Ba7In [Fm-3m]
functional: ML-r2SCAN
interband imaginary permittivity ε″ at 1.5 eV: 15.4

Hf3PtGa10 [Pmmm]
functional: ML-r2SCAN
interband imaginary permittivity ε″ at 1.5 eV: 33.4

Sc7Zr2S11 [C2/m]
functional: ML-r²SCAN+rVV10
interband imaginary permittivity ε″ at 1.5 eV: 5.40

AgAl6Ga [Amm2]
functional: ML-r2SCAN
interband imaginary permittivity ε″ at 1.5 eV: 38.8

Nb6Fe11Pd10Pt3 [R-3]
functional: ML-r2SCAN
interband imaginary permittivity ε″ at 1.5 eV: 34.9

SrPd2Se [R-3m]
functional: ML-r2SCAN
interband imaginary permittivity ε″ at 1.5 eV: 9.7

InSiSnBi6Pd4 [Cm]
functional: ML-r2SCAN
interband imaginary permittivity ε″ at 1.5 eV: 39.1

LaTiZn3Ag5 [Cmmm]
functional: ML-r2SCAN
interband imaginary permittivity ε″ at 1.5 eV: 24.7